Q: What does ML-r2SCAN give for La3Zn2In3 [Cmcm, #63]?
A: The E_f is -0.6 eV atom⁻¹.

Task: estimate the ML-HSE06 result for Sc3SiCN3 [Pm, #6].
Answer: E_f -1.4 eV atom⁻¹